Estimates from a network trained on simulations (not calculations).

compound & theory & remark & gravimetric density [g/cm³] \\
\hline
amorphous In0.46La0.3Sn0.16Al0.08O1.58 & ML-r²SCAN+rVV10 & a learned potential made the glass & 6.4 \\
amorphous Si52Ba41Mg7 oxide & ML-r²SCAN+rVV10 & a learned potential made the glass & 4.0 \\
Fe0.73Ni0.08B0.19 glass & ML-DFT-r2SCAN & a learned potential made the glass & 7.5 \\
amorphous Cu49Ga45Sc6 oxide & ML-r²SCAN+rVV10 & a learned potential made the glass & 5.2 \\
amorphous B70La25Ge5 oxide & ML-r²SCAN+rVV10 & a learned potential made the glass & 3.7 \\
amorphous Zr0.51Al0.34Nb0.15O1.9 & ML-r²SCAN+rVV10 & a learned potential made the glass & 4.8 \\
amorphous Sn0.52In0.26Nb0.22O1.98 & ML-r²SCAN+rVV10 & a learned potential made the glass & 6.2 \\
amorphous Ga0.5Ta0.36Nb0.14O2 & ML-r²SCAN+rVV10 & a learned potential made the glass & 6.0 \\
amorphous Si0.23Sb0.61S0.16 & ML-r²SCAN+rVV10 & a learned potential made the glass & 4.9 \\
amorphous Ge0.09N0.46Te0.45 & ML-r²SCAN+rVV10 & a learned potential made the glass & 4.8 \\
amorphous Cu0.32P0.68 & ML-DFT-r2SCAN & a learned potential made the glass & 4.3 \\
amorphous Ta0.78Si0.13B0.09O2.34 & ML-r²SCAN+rVV10 & a learned potential made the glass & 6.4 \\